ML estimates for materials that may not exist:

crystal; space group; system; functional; result
Lu3N4Ga; C2/c; temperature: 300; ML-DFT (r2SCAN); Tr(κL)/3 of the isotopically pure material at room temperature (BTE, r2SCAN functional) 6.2 W m⁻¹ K⁻¹
HgNa2Te; Fm-3m; temperature: 300 K; ML-DFT (r2SCAN); phonon thermal conductivity of the isotopically pure crystal 0.63 W m⁻¹ K⁻¹
TiSrRa2O6; I4/m; temperature: 300 K; ML-DFT (r2SCAN); phonon thermal conductivity of the isotopically pure crystal 1.27 W m⁻¹ K⁻¹
SrH2; Pnma; -; ML-DFT (r2SCAN); Tr(κL)/3 of the isotopically pure material at room temperature (BTE, r2SCAN functional) 9.2 W m⁻¹ K⁻¹
SrP4PtPb2; P21; temperature: 300 K; ML-r2SCAN+rVV10; phonon thermal conductivity of the isotopically pure crystal 1.91 W m⁻¹ K⁻¹
SnZrK2Te4; P2/c; temperature: 300 K; ML-r2SCAN+rVV10; phonon thermal conductivity of the isotopically pure crystal 0.86 W m⁻¹ K⁻¹
Pb2MgO5; Pmma; temperature: 300; ML-DFT (r2SCAN); Tr(κL)/3 of the isotopically pure material at room temperature (BTE, r2SCAN functional) 5.0 W m⁻¹ K⁻¹
BaNiS2O8; C2/m; temperature: 300 K; ML-r2SCAN+U; phonon thermal conductivity of the isotopically pure crystal 1.45 W m⁻¹ K⁻¹